Values estimated by a neural network for possibly hypothetical materials (not calculations):

BaPt$_2$P$_3$ (P2$_1$/c), point defect $\mathrm{Te_{P}}$ by ML-r2SCAN with HSE06 band edges (remark: further charges may be stable) -> (+1/0) defect level above the top of the valence band 0.4 eV
LaVO$_4$ (I4$_1$/amd), point defect $\mathrm{Cl_{O}}$ by ML-HSE06 (remark: further charges may be stable) -> (+1/0) defect level above the top of the valence band 2.9 eV
Ca2PtSnO6 (P21/c), interstitial H by ML-HSE06 (remark: further charges may be stable) -> (+1/0) defect level above the top of the valence band 2.1 eV
Li$_4$Ge$_3$SiO$_{10}$ (P1), point defect $\mathrm{O_{i}}$ by ML-HSE06 (remark: further charges may be stable) -> (+1/0) defect level above the top of the valence band 1.4 eV
LiInTe$_2$ (I$\bar{4}$2d), point defect $\mathrm{Te_{In}}$ by ML-HSE06 (remark: further charges may be stable) -> (+1/0) defect level above the top of the valence band 0.9 eV
Al$_4$GeAs$_2$Se (P$\bar{4}$2m), point defect $\mathrm{O_{As}}$ by ML-r2SCAN with HSE06 band edges (remark: further charges may be stable) -> (+1/0) defect level above the top of the valence band 1.0 eV
Sn5O(PO4)6 (R-3), P vacancy by ML-HSE06 (remark: further charges may be stable) -> (+1/0) defect level above the top of the valence band 2.3 eV
Ga$_2$Se$_3$ (Cc), point defect $\mathrm{Ga_{i}}$ by ML-DD-RSH-CAM (remark: further charges may be stable) -> (+1/0) defect level above the top of the valence band 2.3 eV
HgCdSeS (R3m), F on Se's site by ML-r2SCAN+rVV10 with HSE06 band edges (remark: further charges may be stable) -> (+1/0) defect level above the top of the valence band 0.7 eV
Cu$_2$CdSnTe$_3$S (Cm), point defect $\mathrm{Sb_{Sn}}$ by ML-r2SCAN+rVV10 with HSE06 band edges (remark: further charges may be stable) -> (+1/0) defect level above the top of the valence band 0.4 eV
rubidium tantalum niobium oxide (RbTaNb₂O₈) (Cmcm), chlorine replacing oxygen (ClO) by ML-HSE06 (remark: further charges may be stable) -> (+1/0) defect level above the top of the valence band 3.8 eV
GeS$_2$ (P2$_1$/c), vanadium dopant on a Ge site by ML-HSE06 (remark: further charges may be stable) -> (+1/0) defect level above the top of the valence band 0.5 eV
Dy$_2$O$_3$ (C2/m), point defect $\mathrm{Zr_{Dy}}$ by ML-r2SCAN with HSE06 band edges (remark: further charges may be stable; 4f levels left out) -> (+1/0) defect level above the top of the valence band 4.8 eV
Ba3Sn2 (P43212), Sb on Sn's site by ML-HSE06 (remark: further charges may be stable) -> (+1/0) defect level above the top of the valence band 0.7 eV
BN (F-43m), C on N's site by ML-PBE0 (remark: further charges may be stable) -> (+1/0) defect level above the top of the valence band 0.3 eV
orthorhombic perovskite SrZrO$_3$ (Pnma), point defect $\mathrm{V_{O}}$ by ML-HSE06 (remark: further charges may be stable) -> (+1/0) defect level above the top of the valence band 4.6 eV
Ba$_2$AlNbO$_6$ (Fm$\bar{3}$m), point defect $\mathrm{Nb_{Al}}$ by ML-HSE06 (remark: further charges may be stable) -> (+1/0) defect level above the top of the valence band 3.8 eV
Tl$_2$ZnCl$_8$ (C2/m), point defect $\mathrm{Cl_{i}}$ by ML-r2SCAN+rVV10 with HSE06 band edges (remark: further charges may be stable) -> (+1/0) defect level above the top of the valence band 1.6 eV
K2AgSb (Cmcm), C on Sb's site by ML-r2SCAN+rVV10 with HSE06 band edges (remark: further charges may be stable) -> (+1/0) defect level above the top of the valence band 0.5 eV
Rb2BaNpO5 (Cm), Ho on Ba's site by ML-DD-RSH-CAM (remark: further charges may be stable; 4f levels left out) -> (+1/0) defect level above the top of the valence band 3.8 eV
Ba$_2$Fe$_2$Ge$_3$O$_{11}$ (R3m), point defect $\mathrm{O_{i}}$ by ML-HSE06 (remark: further charges may be stable) -> (+1/0) defect level above the top of the valence band 1.1 eV
Cd$_2$SeS (P3m1), point defect $\mathrm{Fe_{Cd}}$ by ML-HSE06 (remark: further charges may be stable) -> (+1/0) defect level above the top of the valence band 0.6 eV
Ba$_2$SrWO$_6$ (C2/m), point defect $\mathrm{Pm_{Ba}}$ by ML-HSE06 (remark: further charges may be stable; 4f levels left out) -> (+1/0) defect level above the top of the valence band 3.9 eV
rock-salt MgO, vanadium dopant on a Mg site by ML-r2SCAN (remark: further charges may be stable) -> (+1/0) defect level above the top of the valence band 4.2 eV
Li$_4$UO$_5$ (I4/m), point defect $\mathrm{Zn_{Li}}$ by ML-HSE06 (remark: further charges may be stable) -> (+1/0) defect level above the top of the valence band 2.9 eV
SrMg$_2$P$_2$ (P$\bar{3}$m1), point defect $\mathrm{Mg_{i}}$ by ML-DD-RSH-CAM (remark: further charges may be stable) -> (+1/0) defect level above the top of the valence band 2.2 eV
AlAs (P6$_3$mc), point defect $\mathrm{Al_{i}}$ by ML-HSE06 (remark: further charges may be stable) -> (+1/0) defect level above the top of the valence band 2.2 eV
ZnSe (F$\bar{4}$3m), point defect $\mathrm{Al_{Zn}}$ by ML-r2SCAN with HSE06 band edges (remark: further charges may be stable) -> (+1/0) defect level above the top of the valence band 2.4 eV
Cu$_2$SiSeS$_2$ (Imm2), point defect $\mathrm{P_{Si}}$ by ML-HSE06 (remark: further charges may be stable) -> (+1/0) defect level above the top of the valence band 0.5 eV
Zn$_2$Cu$_3$GePd$_3$O$_{13}$ (P3$_2$21), point defect $\mathrm{C_{O}}$ by ML-r2SCAN with HSE06 band edges (remark: further charges may be stable) -> (+1/0) defect level above the top of the valence band 1.1 eV
SiSe2 (P21/c), Sn on Se's site by ML-DD-RSH-CAM (remark: further charges may be stable) -> (+1/0) defect level above the top of the valence band 1.5 eV